cadmium beryllium telluride CdBeTe₂ (P4̄m2), neutral vacant tellurium site (Va_Te), μ_Te at the Te-rich limit | ML-r2SCAN+rVV10 | E_form 2.4 eV
magnesium sulfide MgS (P6₃/mmc), neutral vacant magnesium site (Va_Mg), μ_Mg at the Mg-rich limit | ML-r2SCAN+rVV10 | E_form 5.9 eV
gallium niobium oxide GaNbO₃ (P1̄), neutral vacant oxygen site (Va_O), μ_O at the O-rich limit | ML-r²SCAN | E_form 4.9 eV
copper aluminum tin phosphide CuAl₂Sn₂P₅ (C2), neutral vacant aluminum site (Va_Al), μ_Al at the Al-rich limit | ML-r²SCAN | E_form 4.1 eV